| Compound | Method | Remark | per-atom formation energy [eV/atom] |
|---|---|---|---|
| amorphous Hf70Zr18Al12 oxide | ML-r²SCAN+rVV10 | a learned potential made the glass | -3.67 |
| melt-quenched amorphous In2O3-SnO2-WO3 (molar ratio 42.9:31.4:25.7) | ML-r²SCAN+rVV10 | a learned potential made the glass | -1.89 |
| amorphous Mo63Ge37 oxide | ML-r²SCAN+rVV10 | a learned potential made the glass | -2.08 |
| melt-quenched amorphous La0.48Hf0.33Al0.19O0.99N0.45 | ML-r²SCAN+rVV10 | a learned potential made the glass | -2.97 |
| melt-quenched amorphous ZnO-In2O3-WO3-SnO2 (molar ratio 45.9:17.6:20:16.5) | ML-r²SCAN+rVV10 | a learned potential made the glass | -1.83 |
| amorphous Ti69Ge18Co7Al6 oxide | ML-r²SCAN+rVV10 | a learned potential made the glass | -2.92 |
| melt-quenched amorphous SiO2-doped HfO2 (4 mol% SiO2) | ML-r²SCAN+rVV10 | a learned potential made the glass | -3.70 |
| a-Mo52Al48 | ML-r2SCAN meta-GGA | a learned potential made the glass | -0.01 |
| amorphous Al23Se65Sr12 | ML-r²SCAN+rVV10 | a learned potential made the glass | -0.89 |
| melt-quenched amorphous S32Ge31Sb20Te17 | ML-r²SCAN+rVV10 | a learned potential made the glass | -0.07 |
| amorphous Ir45Y42La13 oxide | ML-r²SCAN+rVV10 | a learned potential made the glass | -2.80 |
| melt-quenched amorphous SiO2-K2O (molar ratio 67.5:32.5) | ML-r²SCAN+rVV10 | a learned potential made the glass | -2.74 |
| a-Co36Zr30Nb20Ta14 | ML-r2SCAN meta-GGA | a learned potential made the glass | 0.02 |
| melt-quenched amorphous Ge34Ti34Se32 | ML-r²SCAN+rVV10 | a learned potential made the glass | -0.54 |
| amorphous Si45Ti30B25 oxynitride with 11% N | ML-r²SCAN+rVV10 | a learned potential made the glass | -2.71 |
| melt-quenched amorphous S53Sb31Te16 | ML-r²SCAN+rVV10 | a learned potential made the glass | -0.10 |
| melt-quenched amorphous Sr0.59Sn0.41O0.56N0.56 | ML-r²SCAN+rVV10 | a learned potential made the glass | -1.57 |
| melt-quenched amorphous In2O3-BaO-SnO2 (molar ratio 44.9:37.7:17.4) | ML-r²SCAN+rVV10 | a learned potential made the glass | -2.04 |
| melt-quenched amorphous Si44Te28Ge24Sb4 | ML-r²SCAN+rVV10 | a learned potential made the glass | 0.13 |
| amorphous Ge25Sb17Se58 | ML-r²SCAN+rVV10 | a learned potential made the glass | -0.17 |
| melt-quenched amorphous Se52Al26Ga22 | ML-r²SCAN+rVV10 | a learned potential made the glass | -0.76 |
| melt-quenched amorphous TiO2-TeO2-Bi2O3 (molar ratio 58.9:30:11.1) | ML-r²SCAN+rVV10 | a learned potential made the glass | -2.36 |
| amorphous Hf30Si8Se62 | ML-r²SCAN+rVV10 | a learned potential made the glass | -1.21 |
| melt-quenched amorphous Ge52S18Se17Si13 | ML-r²SCAN+rVV10 | a learned potential made the glass | -0.08 |